Neither calculated nor measured, every value below is a machine-learned model's estimate of what the named method would find. Some random noise has been added.

In the ML-predicted r²SCAN description of an interstitial C atom in the interfacial region of RhSi (FeSi type)/Si(110) (remark: an idealized interface), the segregation energy (minimum dopant energy over interface sites minus its energy within the semiconductor) is -2.5 eV.
ML-predicted r2SCAN+rVV10 | CeO2(111) coated with Ir(111), with 1.0e15 Cl atoms per square centimetre at the boundary (remark: this method failed a lab check: a work of adhesion's change between two substrates) | film-substrate work of separation (including relaxation, with the impurity remaining on the surface where it is more stable) | 0.71 J/m^2
We report the ML-predicted r²SCAN segregation energy (best interface site versus semiconductor bulk, negative values favour pile-up) for C at a site normally held by Si located at the Si(111)/ScZn12 (relaxed from COD 1527690) boundary (remark: an idealized interface) as about -0.59 eV.
For reference, the ML-predicted HSE06 interstitial-to-cluster binding energy for an extra C atom between lattice sites added to a vacant site bordered by three In in substitutional positions in diamond-cubic Ge (Fd-3m) (remark: all defects neutral) is 4.25 eV.
